K2AgNbTe4 [Fddd] was studied in ML-r²SCAN+rVV10, where its electron band mass equals 1.42 m_e.